Compound	Symmetry	Theory	Resistivity ρ at 300 K [uOhm cm]
B2C4Hf3Sc9	R-3m	ML-DFT-PBEsol	74
AlBi9In3S4Zr3	Pmmn	ML-DFT-r2SCAN	58
Ru2ScSi2	I4/mmm	ML-DFT-PBEsol	18
AsCTh2	P6_3/mmc	ML-DFT-PBEsol	42
AlMn3	P6_3/mmc	ML-DFT-r2SCAN	55
O7Th4	Fd-3m	ML-DFT-r2SCAN	69
Al4CuMg	F-43m	ML-DFT-PBEsol	9
Co3NiP8	Pm-3m	ML-DFT-r2SCAN	22
PaUZn	P-3m1	ML-DFT-r2SCAN	54
Mo4Si	Cmmm	ML-DFT-r2SCAN	26
Ti9V2GeS19	Pnma	ML-DFT-r2SCAN	187
V2S	P63/mmc	ML-DFT-r2SCAN	64
Ag3Mg	I4/mmm	ML-DFT-r2SCAN	3.0
B15Ga18Sr	P6_3/mcm	ML-DFT-r2SCAN	33
SrMg3In	I4/mmm	ML-DFT-r2SCAN	18
Ca3YAu4	Im-3m	ML-DFT-r2SCAN	17
Rh6Hf5Si2	P-62m	ML-DFT-r2SCAN	67
CoNi2PtSi8	P-1	ML-DFT-r2SCAN	16
NSi3Zn	Cmcm	ML-DFT-r2SCAN	30
Nb4PdTa4	Cmmm	ML-DFT-r2SCAN	25
Pr7UN8	P21/m	ML-DFT-r2SCAN	56
AlIn2La5Pd3Sc2	R-3m	ML-DFT-r2SCAN	136
CoIn6Ni6V	Cmcm	ML-DFT-PBEsol	35
P3Pd3RhSbSr4	P-4m2	ML-DFT-PBEsol	36